A fitted model's guesses

1. Ti2Pd3/Ge(111) Schottky junction: ML-r²SCAN with HSE06 band edges (remark: this method failed a lab check) n-type barrier height 0.56 eV
2. YSn3/4H-SiC(0001) Schottky junction: ML-r²SCAN with HSE06 band edges (remark: this method failed a lab check) n-type barrier height 1.36 eV
3. Sc5Si3 on 6H-SiC(000-1): ML-r²SCAN with HSE06 band edges (remark: this method failed a lab check) n-type barrier height 0.94 eV
4. AuAl2 on Si(001): ML-r²SCAN with HSE06 band edges (remark: this method failed a lab check) n-type barrier height 0.68 eV
5. IrGa/InGaAs2(001) Schottky junction: ML-r²SCAN with HSE06 band edges (remark: this method failed a lab check) n-type barrier height -0.05 eV
6. ErPt2 on O-terminated diamond(111): ML-r²SCAN with HSE06 band edges (remark: this method failed a lab check; 4f levels left out) n-type barrier height 4.50 eV
7. PtIn2 on Si(111), with segregated Ge: ML-r²SCAN with HSE06 band edges (remark: this method failed a lab check) n-type barrier height 0.69 eV
8. HfMo2 on H-terminated diamond(110): ML-r²SCAN with HSE06 band edges (remark: this method failed a lab check) n-type barrier height 4.61 eV
9. ScAg/β-Ga2O3(-201) Schottky junction: ML-r²SCAN with HSE06 band edges (remark: this method failed a lab check) n-type barrier height -0.27 eV
10. ZrRu2 on Ge(110): ML-r²SCAN with HSE06 band edges (remark: this method failed a lab check) n-type barrier height 0.48 eV
11. AuCu/GaN(10-10) Schottky junction: ML-r²SCAN with HSE06 band edges (remark: this method failed a lab check) n-type barrier height 1.41 eV
12. Ta3B4/ZnO(0001) Schottky junction: ML-r²SCAN with HSE06 band edges (remark: this method failed a lab check) n-type barrier height -0.56 eV